> what's the room-temperature ML-estimated in-plane lattice constant of CuTi₁.₃₄Sn₀.₆₆S₄ (Fd3̄m, no. 227)?
10.12 Å
Caption: Co₃Hf₂S₂ (R3̄m, no. 166) unit cell. ML-estimated lattice constant a: 5.244 Å.